Machine-learning estimates, not calculations

ML-predicted r²SCAN+rVV10 predicts that face-centered cubic Rh(110) on a cubic AuZn(100) substrate has an ideal work of separation of 4.34 J m-2.